Approximate values from a learned model for known or invented materials (not calculations)

When YAu2ZnGa (space group I-4m2) is calculated with ML-r²SCAN, the cohesive energy with spin-orbit coupling is 3.7 eV/atom.
When InBiO3 (space group C2/c) is calculated with ML-r²SCAN, the cohesive energy with spin-orbit coupling is 3.9 eV/atom.
We ran ML-r²SCAN+rVV10 on HgPBr2F11 (space group C2) and found that its cohesive energy with spin-orbit coupling is 2.9 eV/atom.
When Y2Nb10GeSb3 (space group P-4m2) is calculated with ML-r²SCAN, the cohesive energy with spin-orbit coupling is 5.6 eV/atom.
We ran ML-r²SCAN on K2W4O9 (space group P2_1/c) and found that its cohesive energy with spin-orbit coupling is 6.0 eV/atom.
When Bi6ReCl10 (space group P1) is calculated with ML-r²SCAN+rVV10, the cohesive energy with spin-orbit coupling is 2.7 eV/atom.
When LaY2ZrMnAu5 (space group P6_3/mmc) is calculated with ML-r²SCAN, the cohesive energy with spin-orbit coupling is 4.7 eV/atom.
We ran ML-r²SCAN on SnScPtPd (space group F-43m) and found that its cohesive energy with spin-orbit coupling is 5.0 eV/atom.
When CsK2RbSc2Cl12 (space group P21/c) is calculated with ML-r²SCAN+rVV10, the cohesive energy with spin-orbit coupling is 3.7 eV/atom.
When GaSi3 (space group Cmce) is calculated with ML-r²SCAN, the cohesive energy with spin-orbit coupling is 4.1 eV/atom.
When Mg6PdRh2 (space group P-62m) is calculated with ML-r²SCAN, the cohesive energy with spin-orbit coupling is 3.2 eV/atom.
We ran ML-r²SCAN on Y6NiSn3B4Rh4Au2 (space group R3m) and found that its cohesive energy with spin-orbit coupling is 5.4 eV/atom.